Estimates for ideal, clean interfaces

[ML-estimated r2SCAN+rVV10] rhombohedral KErTe2(10-14) with a hexagonal HfB2(10-11) overlayer (remark: this method failed a lab check: work of separation): work of separation = 1.2 J/m²
[ML-estimated r2SCAN+rVV10] tetragonal Sr2TiO4(001) with a cubic CsPbCl3(100) overlayer: work of separation = 0.8 J/m²
[ML-estimated r2SCAN+rVV10] Cu3Au(111) on LiTaO3(11−20) (lithium niobate structure) (remark: this method failed a lab check: a work of adhesion's change between two substrates): work of separation = 0.9 J/m²
[ML-estimated r2SCAN+rVV10] rhombohedral B(10-11) with a tetragonal Ba2CaWO6(001) overlayer: work of separation = 2.4 J/m²
[ML-estimated r2SCAN+rVV10] cubic NiAl(110) with a hexagonal Tc(10-10) overlayer: work of separation = 3.9 J/m²
[ML-estimated r2SCAN+rVV10] tetragonal ZnP2(001) with a tetragonal Ti5Te4(110) overlayer (remark: this method failed a lab check: work of separation): work of separation = 0.6 J/m²
[ML-estimated r2SCAN+rVV10] hexagonal Pt2B(0001) with an orthorhombic Hf3AlN(001) overlayer: work of separation = 4.5 J/m²
[ML-estimated r2SCAN+rVV10] Fddd RuAl2(001) on Pnma BaCu2S2(001): work of separation = 2.2 J/m²
[ML-estimated r2SCAN+rVV10] hexagonal CuS(0001) with an orthorhombic ScGe(001) overlayer: work of separation = 1.8 J/m²
[ML-estimated r2SCAN+rVV10] MoC(10−10) (tungsten carbide type)–Al(111) interface (remark: this method has passed no lab check, and failed one on pairs that react): work of separation = 3.4 J/m²
[ML-estimated r2SCAN+rVV10] cubic NbRuSb(100) with a cubic KF(100) overlayer: work of separation = 0.5 J/m²
[ML-estimated r2SCAN+rVV10] Fm-3m ZrO2(111) on R-3 CrBr3(0001): work of separation = 0.3 J/m²